Calculated results with some random noise added

Calculations on the Zn_Al-V_Al pair [-4] in α-Al2O3 with approximate r2SCAN (remark: The guest and the vacancy have formal charges of one sign, so they may repel, and be kept together only by the definition) yield a migration energy (along [1 2 -1]) of 2.04 eV.
With approximate r2SCAN, we obtain for Ti on Hf moving with a neighbouring V_Hf, q = -4 in HfO2 (polar orthorhombic) a migration barrier (along [0 0 1]) of 3.05 eV.